Estimated by a model fitted to DFT

* zinc-blende GaAs, N-on-As substitution adjacent to the Mn interstitial: ML-predicted HSE06 (remark: shallow levels aren't counted) thermodynamic charge transition level (+2/+1) from the valence band 0.18 eV
* monoclinic HfO2, vanadium interstitial migration, triply positive: estimated r2SCAN migration barrier 2.56 eV
* tetragonal SrTiO3, 1NN complex of one In atom in place of a host Sr atom with Re occupying one Sr site: ML-predicted HSE06 complex binding energy with E_F at the conduction band's bottom 0.19 eV
* 3C-SiC (F-43m), Ge_C substitution paired with Sr replacing a Si atom: ML-estimated HSE06 reaction energy gain for Ge_C(0) + Sr_Si(0) → Ge_C–Sr_Si(0) 0.8 eV